# Values estimated by a neural network for real and hypothetical materials (not simulated directly)

[ML-r²SCAN with HSE06 band edges] Zr3Co on Ga2AsSb(110) (remark: this method failed a lab check): electron barrier = 0.06 eV
[ML-r²SCAN with HSE06 band edges] Er2Pt/silicon(110) interface, with Al segregation (remark: this method failed a lab check; 4f levels left out): electron barrier = 0.47 eV
[ML-r²SCAN with HSE06 band edges] ZrOs on AlGaN2(000-1) (remark: this method failed a lab check): electron barrier = 1.92 eV
[ML-r²SCAN with HSE06 band edges] LaZn5/InAlAs2(001) interface (remark: this method failed a lab check): electron barrier = 0.25 eV